Formula	Space group	Functional	Plasma frequency [eV]
Fe2GaZn	Pmmm, No. 47	ML-r2SCAN	4.4